In place of calculations or measurements, all entries below give a machine-learned model's estimate of what the named method would yield. Some random noise has been added.

The entry for As on Se's site next to interstitial N in 2H-WSe2 (P63/mmc) records the ML-DFT-HSE06 binding energy (positive if they attract) (between neutral defects) as 0.0 eV.
Density functional theory with ML-DFT-HSE06 puts the association energy for neutral defects (isolated defects minus complex) for Sc(Al)–H(As) in zinc blende aluminum arsenide (F-43m, #216) at 0.9 eV.
This section concerns Fe on Si's site next to interstitial Cr in beta-Si3N4 (P63/m), whose complex binding energy for neutral pair from neutral constituents (isolated defects minus complex) in ML-DFT-HSE06 is about 5.2 eV.
For reference, the ML-DFT-HSE06 defect-pair binding energy (all species neutral, positive for attraction) for a single Cl atom replacing S adjacent to the Mo adatom in WS2 monolayer is about 2.4 eV.
Method: ML-DFT-HSE06; property: binding energy E$_{b}$ for neutral pair from neutral constituents (energy released on pairing); structure: a nearest-neighbor Sc$_{Sn}$–W$_{i}$ pair in tetragonal tin monoxide; value: -0.41 eV.
